iron (P4132), isolated Si solute atom by ML-DFT (r2SCAN) → solution energy referenced to the solute's elemental chemical potential -0.98 eV
face-centered cubic platinum, isolated Ag solute atom by ML-DFT (r2SCAN) → solution energy referenced to the solute's elemental chemical potential 0.06 eV
zirconium (Im-3m), isolated Sb solute atom by ML-DFT (r2SCAN) → solution energy referenced to the solute's elemental chemical potential -1.65 eV
vanadium (Im-3m), isolated Mg solute atom by ML-DFT (r2SCAN) → solution energy referenced to the solute's elemental chemical potential 1.38 eV
silver (I4/mmm), isolated Rh solute atom by ML-DFT (r2SCAN) → solution energy referenced to the solute's elemental chemical potential 0.83 eV
carbon (P63/mmc), isolated Ru solute atom by ML-r2SCAN+rVV10 → solution energy referenced to the solute's elemental chemical potential 5.32 eV
bcc tantalum, isolated Nb solute atom by ML-DFT (r2SCAN) → solution energy referenced to the solute's elemental chemical potential 0.06 eV
As (R-3m), dilute Si solute by ML-r2SCAN+rVV10 → solution energy referenced to the solute's elemental chemical potential 0.36 eV
fcc thallium, isolated Rh solute atom by ML-DFT (r2SCAN) → solution energy referenced to the solute's elemental chemical potential 0.79 eV
antimony (R-3m), isolated Zr solute atom by ML-r2SCAN+rVV10 → solution energy referenced to the solute's elemental chemical potential 0.27 eV